Task: estimate the ML-r²SCAN result for Nd4Y2Ga34Si17 (space group P63/mmc) (remark: probably metallic, and in good metals electrons carry most of the heat).
Answer: minimum phonon thermal conductivity 0.8 W m-1 K-1

Task: estimate the ML-r²SCAN+rVV10 result for La3AsO3 (space group Cm).
Answer: minimum phonon thermal conductivity 0.67 W m-1 K-1

Q: What does ML-r²SCAN+U give for Li2CoO2 (space group Immm)?
A: The minimum phonon thermal conductivity is 1.8 W m-1 K-1.

Task: estimate the ML-r²SCAN result for Pt5S4 (space group I-42m) (remark: probably metallic, and in good metals electrons carry most of the heat).
Answer: minimum phonon thermal conductivity 0.71 W m-1 K-1

Q: What does ML-r²SCAN give for Mg2Pd4Fe3 (space group C2/m) (remark: probably metallic, and in good metals electrons carry most of the heat)?
A: The minimum phonon thermal conductivity is 0.9 W m-1 K-1.

Task: estimate the ML-r²SCAN result for MgRh4Ta2Sn (space group P-421m) (remark: probably metallic, and in good metals electrons carry most of the heat).
Answer: minimum phonon thermal conductivity 0.8 W m-1 K-1

Task: estimate the ML-r²SCAN result for SrLa2Ag2 (space group Cmcm) (remark: probably metallic, and in good metals electrons carry most of the heat).
Answer: minimum phonon thermal conductivity 0.33 W m-1 K-1

Task: estimate the ML-r²SCAN result for loellingite FeAs2.
Answer: minimum phonon thermal conductivity 1.3 W m-1 K-1

Task: estimate the ML-r²SCAN result for Ru2Cu (space group Pbcn) (remark: probably metallic, and in good metals electrons carry most of the heat).
Answer: minimum phonon thermal conductivity 1.3 W m-1 K-1

Task: estimate the ML-r²SCAN+U result for YLuSc3Al5O15 (space group P-3).
Answer: minimum phonon thermal conductivity 2.0 W m-1 K-1

Q: What does ML-r²SCAN give for La3Au7Pt4 (space group C2/m) (remark: probably metallic, and in good metals electrons carry most of the heat)?
A: The minimum phonon thermal conductivity is 0.47 W m-1 K-1.

Task: estimate the ML-r²SCAN result for ErAl2Ge2 (space group P-3m1) (remark: probably metallic, and in good metals electrons carry most of the heat).
Answer: minimum phonon thermal conductivity 0.75 W m-1 K-1

Q: What does ML-r²SCAN give for Fe4Al4Ge (space group P4/m) (remark: probably metallic, and in good metals electrons carry most of the heat)?
A: The minimum phonon thermal conductivity is 1.4 W m-1 K-1.

Task: estimate the ML-r²SCAN+rVV10 result for Eu3In2Sb4 (space group C2/m) (remark: probably metallic, and in good metals electrons carry most of the heat).
Answer: minimum phonon thermal conductivity 0.37 W m-1 K-1

Q: What does ML-r²SCAN give for TiBRhZn (space group Pmmm) (remark: probably metallic, and in good metals electrons carry most of the heat)?
A: The minimum phonon thermal conductivity is 1.4 W m-1 K-1.

Task: estimate the ML-r²SCAN result for HfZnAl (space group Imma) (remark: probably metallic, and in good metals electrons carry most of the heat).
Answer: minimum phonon thermal conductivity 1.0 W m-1 K-1